Estimates, from a fitted model

Columns: ML-estimated band gap [electron-volts]; ML-estimated thermal conductivity κ [W m⁻¹ K⁻¹]; ML-estimated maximum zone-centre phonon frequency [cm⁻¹]; ML-estimated bulk modulus [GPa]; ML-estimated elastic modulus [GPa]
Ag₂CdSiS₄ | 2.72 0.56 530 61 47.8
AgHSe₄ | 1.73 0.75 1000 21.8 24.5
indium silver lead sulfide (InAgPbS₄) | 1.37 0.70 340 47.3 47.4
indium silver selenide (In₃AgSe₅) | 1.17 1.26 230 34.8 39.0
tin strontium platinum sulfide (Sn₀.₉₇Sr₀.₀₃PtS₃) (C2/m) | 1.43 5.3 350 41.9 58
beryllium magnesium sulfide (Be₀.₇Mg₀.₃S) | 4.61 13.1 580 86 110
BaPt(AsSe₄)₂ | 1.27 0.90 280 27.3 36.0
BaCl1.2Br0.8 | 7.06 1.14 170 31.5 36.2